Estimates from a network trained on simulations for known or invented materials (not first-principles results)

## Mg₃WO₅ in P3, trigonal
ML-r2SCAN results
formation energy from the elements: -2.6 eV per atom

## amorphous As56Si16Se20S8
an ML model of a learned potential results
density: 3.7 g cm⁻³

## NiGe(001) (Pnma)/Sr₂Nb₂O₇(010) (Cmc2₁)
ML-r2SCAN+rVV10 results
remark: this method failed a lab check
work of separation: 0.8 J m⁻²

## Y₃Sr₃FePd₂ in R3̄, rhombohedral
ML-r2SCAN results
formation energy from the elements: -0.2 eV per atom

## MgO(100) (Fm3̄m) with a Hg₂GeSe₄(001) (I4̄) overlayer
ML-r2SCAN+rVV10 with HSE06 band edges results
valence-band offset (Hg₂GeSe₄ minus MgO): 1.1 eV

## RaMn(VO₄)₂ in C2/m, monoclinic
ML-r2SCAN+U results
valence-band hole effective mass: 3 mₑ

## TaO₂.₁₄N₀.₂₄/Si interface
ML-r2SCAN with hybrid band edges results
remark: a learned potential made the glass; this method failed a lab check
conduction-band offset (Ta₁O₂.₁₄N₀.₂₄ minus Si): 0.5 eV

## W (tungsten), dilute Mn dopant
ML-r2SCAN results
solution energy relative to the elemental solute: 0.6 eV